Surrogate-model predictions

We ran ML-predicted r2SCAN+rVV10 on P6222 NbGe2(10-10) on P6/mmm YB2(11-20) and found that its work of separation is 3.15 J/m². We ran ML-predicted r2SCAN+rVV10 on a film of rhombohedral Ti5Al2C3(0001) on L12 VRh3(100) and found that its work of separation is 5.33 J/m². When a film of monoclinic NbSb2(20-1) on hexagonal close-packed Lu(0001) is calculated with ML-predicted r2SCAN+rVV10, the work of separation is 2.8 J/m². We ran ML-predicted r2SCAN+rVV10 on a film of tetragonal XeF2(101) on cubic GaAs(100) and found that its work of separation is 1.11 J/m². We ran ML-predicted r2SCAN+rVV10 on a film of B35 CoSn(10-10) on trigonal Er2O2Se(0001) (remark: this method failed a lab check: work of separation) and found that its work of separation is 1.15 J/m². When Pnnm PtO2(010) on P42/mnm MgF2(110) is calculated with ML-predicted r2SCAN+rVV10, the work of separation is 0.38 J/m². When F-43m AlAs(100) on I-42d ZnSiAs2(100) is calculated with ML-predicted r2SCAN+rVV10, the work of separation is 1.92 J/m². We ran ML-predicted r2SCAN+rVV10 on a film of tetragonal TaO2(100) on rhombohedral ZnSnF6(01-12) (remark: this method failed a lab check: work of separation) and found that its work of separation is 1.33 J/m². When a film of ζ-Fe2N-type V2C(110) on cubic ZrB12(110) is calculated with ML-predicted r2SCAN+rVV10, the work of separation is 5.87 J/m². When a film of cubic Ca(100) on marcasite-type NiSb2(010) is calculated with ML-predicted r2SCAN+rVV10, the work of separation is 2.47 J/m². When Fm-3m Ni(111) on P4/nmm PbBrF(001) is calculated with ML-predicted r2SCAN+rVV10 (remark: this method failed a lab check: work of separation), the work of separation is 0.64 J/m². When a film of trigonal IrGe4(0001) on orthorhombic YGe(001) is calculated with ML-predicted r2SCAN+rVV10, the work of separation is 2.02 J/m². When Ce(111) on WO2(100) (tugarinovite structure) is calculated with ML-predicted r2SCAN+rVV10 (remark: this method has passed no lab check, and failed one on pairs that react), the work of separation is 2.62 J/m². When a film of hexagonal NbN(10-11) on hexagonal Ru(0001) is calculated with ML-predicted r2SCAN+rVV10, the work of separation is 4.35 J/m². We ran ML-predicted r2SCAN+rVV10 on a film of tetragonal MnF2(100) on cubic InSb(110) and found that its work of separation is 0.51 J/m². We ran ML-predicted r2SCAN+rVV10 on a film of tetragonal YB4(100) on anti-ThCr2Si2-type Gd2BiO2(101) and found that its work of separation is 2.13 J/m².